formula	symmetry	case	theory	remark	result
Mn	Pm-3n	-	ML-r2SCAN	-	mean linear CTE at 300 K 16 ppm/°C
CsAgThS3	Cmcm	-	ML-r2SCAN+rVV10	-	CBM effective mass 1.2 m_0
Sb2SiSe5	P21/c	-	ML-r2SCAN+rVV10	-	CBM effective mass 0.6 m_0
Fe2MnPt4Cu	P1	(1-10) surface	ML-r2SCAN	-	E_surf 1.8 J m⁻²
In (001)/LiI (100) interface	-	-	ML-r2SCAN+rVV10 with HSE06 band edges	this method failed a lab check	barrier height Φ_Bn 2.7 eV
Mg2GeO4 (110) on top of Na3As (10-10), fit 2	-	-	ML-r2SCAN+rVV10	this method failed a lab check	interfacial work of separation 1.4 J m⁻²
ScMg14As	P4/mmm	-	ML-r2SCAN	-	unscreened plasma frequency 4.4 eV
amorphous Sb56Na36Sn8 oxide	-	-	ML-r2SCAN+rVV10	a learned potential made the glass	elastic modulus (E) 63 GPa
B22H28Cd2F2Ti4O6	P-1	-	ML-r2SCAN+rVV10	-	bulk modulus B 19 GPa
Fe5Ir6Ru5	Cmcm	(010) facet	ML-r2SCAN	-	electron work function 4.9 eV
a-Si0.95Sr0.05O1.14N0.54	-	-	ML-r2SCAN+rVV10	a learned potential made the glass	elastic modulus (E) 114 GPa
AlZr3GeSiSe3	Pmn2_1	neutral selenium vacancy, at the Se-rich extreme	ML-r2SCAN+rVV10	-	formation energy 3.7 eV
KLi8Ag4	Fd-3m	-	ML-r2SCAN	-	G-modulus 9 GPa
MnAl6Ga2	P-62m	(10-10) facet	ML-r2SCAN	-	E_surf 0.9 J m⁻²
Ag(001) on CaZrO3(001) (orthorhombic perovskite structure)	-	-	ML-r2SCAN+rVV10 with HSE06 band edges	-	barrier height Φ_Bn 2.0 eV
Ta(Os) alloy at 700 K	-	-	ML-r2SCAN	-	free energy of solute segregation to grain boundaries -0.4 eV